Surrogate-model predictions

{"formula": "cubic boron nitride", "case": "Se(N)-V(B)", "xc": "ML-estimated HSE06", "binding energy of the complex (positive = bound) for Se(N)^{•} + V(B)′′′ ⇌ (Se(N)–V(B))′′ [eV]": 4.96}
{"formula": "4H-carborundum", "sg": "P63mc", "case": "Ga(Si)-Pd(C)", "xc": "ML-predicted HSE06", "binding energy of the complex (positive = bound) for Ga(Si)′ + Pd(C)^{•} ⇌ (Ga(Si)–Pd(C))^{×} [eV]": 1.07}
{"formula": "c-diindium trioxide", "case": "Mg(In)-O(i)", "xc": "estimated HSE06", "binding energy of the complex (positive = bound) for Mg(In)^{×} + O(i)^{••} ⇌ (Mg(In)–O(i))^{••} [eV]": 1.16}
{"formula": "cubic diamond (carbon)", "case": "defect pair of interstitial sodium and interstitial vanadium", "xc": "surrogate HSE06", "binding energy of the complex (positive = bound) for Na(i)^{•} + vanadium(i)^{×} ⇌ (Na(i)–vanadium(i))^{•} [eV]": 1.16}
{"formula": "β-gallium sesquioxide", "case": "Sc(Ga)-Zn(Ga)", "xc": "surrogate HSE06", "binding energy of the complex (positive = bound) for Sc(Ga)^{×} + Zn(Ga)^{•} ⇌ (Sc(Ga)–Zn(Ga))^{•} [eV]": 0.05}
{"formula": "diamond cubic elemental silicon", "sg": "Fd-3m", "case": "Ga(Si)-Sc(Si)", "xc": "ML-predicted HSE06", "binding energy of the complex (positive = bound) for Ga(Si)′ + Sc(Si)^{×} ⇌ (Ga(Si)–Sc(Si))′ [eV]": 0.47}
{"formula": "wurtzite gallium mononitride", "case": "Cl(i)-Na(i)", "xc": "ML-estimated HSE06", "binding energy of the complex (positive = bound) for neutral pair from neutral constituents [eV]": 1.45}
{"formula": "monoclinic hafnium(IV) oxide", "sg": "P21/c", "case": "Lu(Hf)-O(i)", "xc": "ML-predicted HSE06", "binding energy of the complex (positive = bound) for Lu(Hf)′ + O(i)^{•} ⇌ (Lu(Hf)–O(i))^{×} [eV]": 0.61}